NaN (No. 62) by ML-r²SCAN, quasi-harmonic to first order → r²SCAN orientation-averaged coefficient of linear thermal expansion at 300 K 30.9 ×10⁻⁶ K⁻¹
β-Al0.25In0.25Ga1.5O3/β-AlGaO3 heterojunction grown on β-In0.25Ga1.75O3(010) by an ML model of a dielectric-dependent hybrid+SOC (remark: this method failed a lab check) → VBO (β-Al0.25In0.25Ga1.5O3 − β-AlGaO3) 0.00 eV
Na2ReBr6 (R-3) by ML-r²SCAN+rVV10 → electron effective mass 3.7 m₀
Ca9RhPd9Sn8Bi (P31m) by ML-DFT-r2SCAN → bulk elastic modulus 67 GPa
a-Hf0.7P0.3O2.15 in contact with ML MoSe2 by ML-r²SCAN with hybrid band edges (remark: a learned potential made the glass; this method failed a lab check) → conduction band offset (Hf0.7P0.3O2.15 relative to MoSe2) 2.02 eV
Sr3Ti2O7 (Pbcn) by ML-DFT-HSE06 → predicted band-gap energy 3.73 eV
CaAgRhAl2 (I-4m2) by ML-DFT-r2SCAN → bulk elastic modulus 82 GPa
Cd3ZnSe4 (No. 121) by ML-r²SCAN and r²SCAN+rVV10 → low-frequency dielectric constant 9.9
LiZnPO4 (Pna21) by ML-DFT-HSE06 → high-frequency dielectric constant ε_∞ 2.53
(102) TbIrGe surface (No. 62) by ML-DFT-r2SCAN → E_surf 1.44 J m⁻²
NaLi2Np3Se6 (C2/m) by ML-DFT-r2SCAN → low-frequency dielectric constant 19.9
CoSnTa2O8 (No. 71) by ML-r²SCAN+U, with HSE06's ε∞ → low-frequency dielectric constant 38.5